{"formula": "triclinic C22H16Cd2N6O8", "sg": "No. 2", "xc": "ML-r²SCAN+rVV10 and HSE06", "electronic dielectric constant": 2.98}
{"formula": "cubic MnCoZn", "sg": "No. 227", "xc": "ML-r2SCAN meta-GGA", "intraband plasma frequency [eV]": 4.95}
{"formula": "TbScO3", "sg": "Pnma", "xc": "ML-DFT (PBEsol)", "remark": "without LO-TO splitting", "ω_max(Γ) [1/cm]": 662}
{"formula": "orthorhombic Zn8Cu5Ag2As4Pt14", "sg": "No. 38", "xc": "ML-r2SCAN meta-GGA", "intraband plasma frequency [eV]": 4.05}
{"formula": "hexagonal PdCrS2", "sg": "No. 194", "case": "(10-12) facet", "xc": "ML-DFT (PBEsol)", "E_vac − E_F [eV]": 5.18}
{"formula": "a-YCuZr (atomic ratio Y:Cu:Zr = 35:35:30)", "xc": "ML-r2SCAN meta-GGA", "remark": "a learned potential made the glass", "material density [g/cm^3]": 6.03}
{"formula": "amorphous Ta0.8Ti0.2O2.4 on monolayer MoTe2", "xc": "ML-r²SCAN with hybrid band edges", "remark": "a learned potential made the glass; this method failed a lab check", "conduction-edge offset (Ta0.8Ti0.2O2.4 minus MoTe2) [eV]": 0.32}
{"formula": "Sm/GaN(10-10) Schottky contact", "xc": "ML-r2SCAN meta-GGA", "interface energy per unit area [J/m2]": -1.81}